Neural-network predictions for known or invented materials:

With ML-r2SCAN+rVV10, we obtain for Bi2HfSe5 (Cmcm) an electron band mass of 0.4 m0.